Approximate values from a learned model for possibly hypothetical materials:

- tetragonal Au₆PdZn₂ in No. 136: ML-r2SCAN meta-GGA G 25.2 GPa
- Sc₃RuC₄ in contact with Si(111), with Y segregation: ML-r²SCAN with HSE06 band edges (remark: this method failed a lab check) n-type SBH 0.30 eV